Surrogate-model predictions (not simulated directly):

ML-PBEsol gives CoNi4Be (P4/mmm) a ρ(300 K) of 4.5 uOhm cm.

ML-r2SCAN predicts that Ni2Be3La (R3m) has a ρ(300 K) of 42 uOhm cm.

ML-r2SCAN gives Ir5Te8 (C2/m) a ρ(300 K) of 97 uOhm cm.

ML-r2SCAN gives Pu4WN4 (I4/m) a ρ(300 K) of 91 uOhm cm.

ML-r2SCAN gives Y3Mg7Ge2 (P-3m1) a ρ(300 K) of 29 uOhm cm.

ML-PBEsol gives Y3Al7Fe6Ge6 (I-42m) a ρ(300 K) of 154 uOhm cm.

ML-r2SCAN predicts that KTeAg8Fe2 (Pmmm) has a ρ(300 K) of 26 uOhm cm.

ML-PBEsol predicts that CoGa2Al (Cmcm) has a ρ(300 K) of 33 uOhm cm.

ML-r2SCAN predicts that MgNiSi (P4/nmm) has a ρ(300 K) of 13 uOhm cm.

ML-r2SCAN gives Ni3AlTe2 (P63/mmc) a ρ(300 K) of 23 uOhm cm.

ML-r2SCAN gives TiMoB (Cmcm) a ρ(300 K) of 13 uOhm cm.

ML-r2SCAN gives La5Rh2Ge (I4/mcm) a ρ(300 K) of 212 uOhm cm.

ML-r2SCAN predicts that DyNiIrSi2 (P4mm) has a ρ(300 K) of 17 uOhm cm.

ML-r2SCAN gives Ir7Ag (P-1) a ρ(300 K) of 17 uOhm cm.

ML-r2SCAN predicts that Ba4N2I (P2/m) has a ρ(300 K) of 128 uOhm cm.

ML-r2SCAN predicts that Pd2Ru3Sn5 (Cmc21) has a ρ(300 K) of 63 uOhm cm.

ML-PBEsol predicts that Sc5Cr2GeSe3S4 (P4/mmm) has a ρ(300 K) of 54 uOhm cm.

ML-PBEsol + spin-orbit coupling gives TaIr3 (Pm-3m) a ρ(300 K) of 9 uOhm cm.

ML-PBEsol gives ordered FeSn0.25Si0.75 (Im-3m) a ρ(300 K) of 12 uOhm cm.

ML-r2SCAN gives Cr2Ga6Ge2PtN5 (P63/mmc) a ρ(300 K) of 43 uOhm cm.

ML-r2SCAN gives Y5HfN5 (C2/m) a ρ(300 K) of 30 uOhm cm.

ML-r2SCAN predicts that AlNb2B6 (R-3m) has a ρ(300 K) of 15 uOhm cm.

ML-PBEsol gives YHf2N3 (I4/mmm) a ρ(300 K) of 16 uOhm cm.

ML-PBEsol gives rocksalt hafnium monoxide a ρ(300 K) of 25 uOhm cm.